Estimated by a model fitted to DFT

m-HfO2, nearest-neighbor pair of a Be_i interstitial and strontium at a hafnium site / estimated HSE06 / Fermi-level-dependent binding energy at the conduction band's bottom: 0.01 eV
3C-SiC, complex of a Ge atom occupying a Si site and substitutional Sn on the Si sublattice / estimated HSE06 / binding energy (positive if they attract) (between neutral defects): -0.1 eV
wurtzite AlN, V_N defect in the first coordination shell of Mo occupying one Al site / surrogate HSE06 / pair binding energy (Mo_Al(+1) + v_N(+1) → Mo_Al–v_N(+2)): 0.31 eV
zinc-blende indium(III) phosphide in F-43m, vanadium interstitial neighboring a boron substitutional on indium / ML-predicted HSE06 / Eb (B_In (q = 0) + vanadium_i (q = +2) ⇌ (B_In-vanadium_i) (q = +2), energy cost of separating the pair): 0.49 eV
hexagonal La2O3, C_O-Be_i complex / ML-predicted HSE06 / E_B (neutral): 3.14 eV
Hf0.5Zr0.5O2 in hafnia's polar orthorhombic form, with Hf and Zr in alternate (001) planes, nearest-neighbor pair of N in place of one O atom and substitutional Ge on the Hf sublattice / ML-estimated HSE06 / charge-conserving binding energy for Ge_Hf(0) + N_O(+3) → Ge_Hf–N_O(+3): 1.7 eV
alpha-SnO, In substituting for Sn immediately neighbouring a single Na atom replacing Sn / estimated HSE06 / binding energy (positive if they attract) (In_Sn(-1) + Na_Sn(-1) + h⁺ → In_Sn–Na_Sn(-1)): 0.03 eV
wurtzite GaN, Mg_Ga-C_i pair / ML-predicted HSE06 / binding energy (attraction positive) for Mg_Ga(-1) + C_i(0) → Mg_Ga–C_i(-1): 0.51 eV
silicon, interstitial Mn with a single Cr interstitial as its nearest neighbour / ML-predicted HSE06 / binding energy, neutral complex from neutral partners: 0.93 eV
α-CaF2, Nb on Ca's site next to Y on Ca's site / estimated HSE06 / complex binding energy for total charge +3: -0.51 eV
B1 MgO, C_Mg substitutional defect and one H atom in an interstitial position on neighbouring sites / ML-HSE06 / neutral binding energy: 4.23 eV
theta-Al2O3, V_O-Cu_i complex / surrogate HSE06 / charge-neutral pair binding energy: 2.07 eV